Within ML-r2SCANh, Ac4Be3O9 (actinium beryllium oxide) (space group Amm2, No. 38) (remark: without LO-TO splitting) is found to have an ω_max(Γ) of 908 cm-1.
Within ML-r2SCAN meta-GGA, ScTaO4 (space group P-421m) (remark: without LO-TO splitting) is found to have an ω_max(Γ) of 850 cm-1.